# Surrogate-model predictions for materials that may not exist (not calculations)

Calculations on monoclinic Co7NiPt8N4 (010) [Cc, No. 9] with ML-PBEsol yield a vacuum work function of 5.28 eV.
Calculations on tetragonal GeHgAl2 (211) [P4/mmm, No. 123] with ML-r2SCAN yield a vacuum work function of 4.29 eV.
Calculations on the (011) surface of Sc3Ru2Si3 [Cmcm] with ML-r2SCAN yield a vacuum work function of 3.53 eV.
Calculations on the (001) surface of Cr2Bi2N [I4/mmm] with ML-vdW-DF-cx yield a vacuum work function of 4.28 eV.
With ML-r²SCAN+rVV10, we obtain for rhombohedral BiTiTe2 (01-12) [R-3m, No. 166] a vacuum work function of 4.50 eV.
Calculations on orthorhombic K2SiBi (110) [Pbcm, No. 57] with ML-r2SCAN yield a vacuum work function of 1.67 eV.
With ML-r2SCAN, we obtain for hexagonal Mn2In (21-30) [P6_3/mmc, No. 194] a vacuum work function of 4.19 eV.
With ML-r2SCAN, we obtain for the (21-31) surface of ScMn3AlRu [R-3m] a vacuum work function of 3.82 eV.